At the ML-r2SCAN level, Sr₂Al₃Si₂ in P1 shows a plasma frequency of 2.9 eV.